GdIn2GaO6 (P21) | ML-r²SCAN | lattice contribution to the thermal conductivity at 300 K (directional average, single isotope per element, r2SCAN + BTE): 4.8 W/(m·K)
Nd2NiPtO6 (P21/c), at a temperature of 300 K | ML-r²SCAN+U | isotopically pure lattice thermal conductivity: 6.2 W/(m·K)
Ca2TiO4 (Fddd), at a temperature of 300 K | ML-r²SCAN | isotopically pure lattice thermal conductivity: 5.5 W/(m·K)
ZnCoHfO4 (Imma), at a temperature of 300 K | ML-r²SCAN+U | isotopically pure lattice thermal conductivity: 11.4 W/(m·K)
Ag2MnGeTe4 (Pmn21) | ML-r²SCAN+rVV10 | lattice contribution to the thermal conductivity at 300 K (directional average, single isotope per element, r2SCAN + BTE): 0.85 W/(m·K)
BiSb7O19 (Pc), at a temperature of 300 K | ML-r²SCAN | isotopically pure lattice thermal conductivity: 4.4 W/(m·K)
Sr4Mg2Ti3Te12 (Cc), at a temperature of 300 K | ML-r²SCAN+rVV10 | isotopically pure lattice thermal conductivity: 0.48 W/(m·K)
C3H9In (R-3), temperature: 300 | ML-r²SCAN+rVV10 | lattice contribution to the thermal conductivity at 300 K (directional average, single isotope per element, r2SCAN + BTE): 1.48 W/(m·K)
KTlIn2OSe3 (C2), temperature: 300 | ML-r²SCAN+rVV10 | lattice contribution to the thermal conductivity at 300 K (directional average, single isotope per element, r2SCAN + BTE): 0.64 W/(m·K)
BeCdGe2Sb2As2 (P21), temperature: 300 | ML-r²SCAN+rVV10 | lattice contribution to the thermal conductivity at 300 K (directional average, single isotope per element, r2SCAN + BTE): 9.8 W/(m·K)
AgBe2GaS4 (I-42m), at a temperature of 300 K | ML-r²SCAN | isotopically pure lattice thermal conductivity: 7.6 W/(m·K)
Zn5O4S (P-1), at 300 K | ML-r²SCAN | isotopically pure lattice thermal conductivity: 11.9 W/(m·K)
Rb2CeW3O12 (P21) | ML-r²SCAN | lattice contribution to the thermal conductivity at 300 K (directional average, single isotope per element, r2SCAN + BTE): 1.13 W/(m·K)
Sr2CdGe2O7 (P-421m) | ML-r²SCAN+rVV10 | lattice contribution to the thermal conductivity at 300 K (directional average, single isotope per element, r2SCAN + BTE): 1.10 W/(m·K)
Ca2LaSbO6 (P-1), at a temperature of 300 K | ML-r²SCAN | isotopically pure lattice thermal conductivity: 2.63 W/(m·K)
Rb2CuBiH4 (R-3m), at a temperature of 300 K | ML-r²SCAN | isotopically pure lattice thermal conductivity: 1.01 W/(m·K)
TeSeO5 (P-1), at 300 K | ML-r²SCAN | isotopically pure lattice thermal conductivity: 2.59 W/(m·K)
Rb2Li4VSbS8 (P-42m), at a temperature of 300 K | ML-r²SCAN+rVV10 | isotopically pure lattice thermal conductivity: 0.74 W/(m·K)
Fe5V4O15 (C2/c), at a temperature of 300 K | ML-r²SCAN+U | isotopically pure lattice thermal conductivity: 3.5 W/(m·K)
Rb2SnAs2 (Cmc21), at a temperature of 300 K | ML-r²SCAN+rVV10 | isotopically pure lattice thermal conductivity: 1.01 W/(m·K)
As2O2S (P21/c), temperature: 300 | ML-r²SCAN+rVV10 | lattice contribution to the thermal conductivity at 300 K (directional average, single isotope per element, r2SCAN + BTE): 2.14 W/(m·K)
CsY2CuSe4 (Cmcm), at a temperature of 300 K | ML-r²SCAN+rVV10 | isotopically pure lattice thermal conductivity: 2.50 W/(m·K)
K2GaAsO4 (P21/m), at a temperature of 300 K | ML-r²SCAN | isotopically pure lattice thermal conductivity: 1.34 W/(m·K)
Li14SbPSe4 (P21), at a temperature of 300 K | ML-r²SCAN+rVV10 | isotopically pure lattice thermal conductivity: 1.76 W/(m·K)
LiMgVO4 (Cmcm), at a temperature of 300 K | ML-r²SCAN | isotopically pure lattice thermal conductivity: 8.9 W/(m·K)
BaSc12O19 (P1) | ML-r²SCAN | lattice contribution to the thermal conductivity at 300 K (directional average, single isotope per element, r2SCAN + BTE): 3.8 W/(m·K)
Mg3Ga2Se6 (C2), temperature: 300 | ML-r²SCAN | lattice contribution to the thermal conductivity at 300 K (directional average, single isotope per element, r2SCAN + BTE): 6.0 W/(m·K)
platinum dinitride (Pa-3), at a temperature of 300 K | ML-r²SCAN | isotopically pure lattice thermal conductivity: 258 W/(m·K)
RbBiO2 (C2/c) | ML-r²SCAN+rVV10 | lattice contribution to the thermal conductivity at 300 K (directional average, single isotope per element, r2SCAN + BTE): 2.17 W/(m·K)
Pm5TcO6 (C2/m), at a temperature of 300 K | ML-r²SCAN | isotopically pure lattice thermal conductivity: 7.3 W/(m·K)
Sr2MgTeO6 (Pmn21), at a temperature of 300 K | ML-r²SCAN | isotopically pure lattice thermal conductivity: 2.85 W/(m·K)
iron diboride (Pnma), at a temperature of 300 K | ML-r²SCAN | isotopically pure lattice thermal conductivity: 55 W/(m·K)